Machine-learning estimates, not calculations

| Formula | Space group | System | Method | Result |
|---|---|---|---|---|
| GaN | - | carbon-for-nitrogen substitution adjacent to a chlorine-for-nitrogen substitution (C_N–Cl_N) | estimated HSE06 | pair binding energy (> 0 is attractive) for EF at the CBM 0.7 eV |
| Si | - | bismuth at a substitutional site adjacent to copper at an interstitial site (Bi_Si–Cu_i) | ML-HSE06 | pair binding energy (> 0 is attractive) for (Bi_Si–Cu_i)⁰ formed from Bi_Si⁰ + Cu_i⁰ 0.31 eV |
| c-BN | - | carbon-for-nitrogen substitution adjacent to a magnesium-for-boron substitution (C_N–Mg_B) | ML-HSE06 | pair binding energy (> 0 is attractive) for EF at midgap -1.79 eV |
| zinc-blende Si0.5Ge0.5 | F-43m | sulfur-for-germanium substitution adjacent to a zinc-for-silicon substitution (S_Ge–Zn_Si), long-range-ordered alloy | ML-estimated HSE06 | pair binding energy (> 0 is attractive) for neutral pair from neutral constituents 3.09 eV |
| monoclinic HfO2 | P2_1/c | beryllium-for-hafnium substitution adjacent to lithium at an interstitial site (Be_Hf–Li_i) | estimated HSE06 | pair binding energy (> 0 is attractive) for (Be_Hf–Li_i)⁺ formed from Be_Hf⁰ + Li_i⁺ 1.31 eV |
| alpha-Al2O3 | R-3c | magnesium-for-aluminum substitution adjacent to sodium at an interstitial site (Mg_Al–Na_i) | ML-HSE06 | pair binding energy (> 0 is attractive) for neutral pair from neutral constituents 7.92 eV |
| beta-Ga2O3 | - | aluminum-for-gallium substitution adjacent to copper at an interstitial site (Al_Ga–Cu_i) | surrogate HSE06 | pair binding energy (> 0 is attractive) for (Al_Ga–Cu_i)⁻ formed from Al_Ga⁰ + Cu_i⁻ 0.12 eV |
| rutile (TiO2) | - | carbon-for-titanium substitution adjacent to manganese at an interstitial site (C_Ti–Mn_i) | surrogate HSE06 | pair binding energy (> 0 is attractive) for (C_Ti–Mn_i)⁰ formed from C_Ti⁰ + Mn_i⁰ 1.29 eV |
| zircon-type HfSiO4 | - | tin-for-silicon substitution adjacent to a hafnium vacancy (Sn_Si–V_Hf) | estimated HSE06 | pair binding energy (> 0 is attractive) for (Sn_Si–V_Hf)⁶⁻ formed from Sn_Si²⁻ + V_Hf⁴⁻ -1.26 eV |
| 4H-SiC | P63mc | Cl on C's site next to Ti on Si's site | surrogate HSE06 | pair binding energy (> 0 is attractive) for (Cl_C–Ti_Si)²⁺ formed from Cl_C²⁺ + Ti_Si⁰ 1.46 eV |
| bixbyite In2O3 | Ia-3 | indium self-interstitial adjacent to manganese at an interstitial site (In_i–Mn_i) | ML-HSE06 | pair binding energy (> 0 is attractive) for (In_i–Mn_i)⁴⁺ formed from In_i³⁺ + Mn_i⁺ -0.66 eV |
| GaP | - | indium-for-gallium substitution adjacent to a zinc-for-gallium substitution (In_Ga–Zn_Ga) | surrogate HSE06 | pair binding energy (> 0 is attractive) for EF at midgap 0.01 eV |
| C | Fd-3m | O on C's site next to interstitial Na | estimated HSE06 | pair binding energy (> 0 is attractive) for (O_C–Na_i)⁺ formed from O_C⁰ + Na_i⁺ 1.48 eV |